{"formula": "Sr3La2Ga4Si4O20", "sg": "P21/c", "case": "Ga on Sr's site", "xc": "ML-r2SCAN with HSE06 band edges", "remark": "further charges may be stable", "(+/0) charge transition level above the VBM [eV]": 3.16}
{"formula": "Ca₂SiO₄", "sg": "C2", "case": "F substitutional on O", "xc": "ML-DD-RSH-CAM", "remark": "further charges may be stable", "(+/0) charge transition level above the VBM [eV]": 7.23}
{"formula": "Ir₃Lu on an Al₂O₃ substrate", "xc": "ML-DFT (r2SCAN)", "remark": "a learned potential made the glass; this method failed a lab check", "metal gate effective work function [eV]": 4.07}
{"formula": "lithium calcium arsenide (Li₄CaAs₂)", "sg": "R3̄m", "case": "Ca on the Li site, in the growth limit that most favours this defect", "xc": "ML-r2SCAN+rVV10 with HSE06 band edges", "remark": "further charges may be stable", "E_form (E_F at midgap) [eV]": 0.64}